Values estimated by a neural network for real and hypothetical materials (not first-principles results)

SnPd₂Ag₂ [#139]
functional: ML-r²SCAN
imaginary part of the interband dielectric function at 1.5 eV: 11.4

PdLaRh₂In₄ [#1]
functional: ML-r²SCAN
imaginary part of the interband dielectric function at 1.5 eV: 20.4

Er2Al3P2 [C2/m]
functional: ML-r²SCAN
imaginary part of the interband dielectric function at 1.5 eV: 23.9

Sc₄ZrCo₅ [#123]
functional: ML-r²SCAN
imaginary part of the interband dielectric function at 1.5 eV: 14.2

Ga₅Ag₂Ge [#55]
functional: ML-r²SCAN
imaginary part of the interband dielectric function at 1.5 eV: 44.3

Y₄AsNSe₂ [#10]
functional: ML-r²SCAN
imaginary part of the interband dielectric function at 1.5 eV: 5.40

Ba6ZrNi3Pd6 [I-4m2]
functional: ML-r²SCAN
imaginary part of the interband dielectric function at 1.5 eV: 18.5

NiAsP [P21/c]
functional: ML-r²SCAN
imaginary part of the interband dielectric function at 1.5 eV: 25.0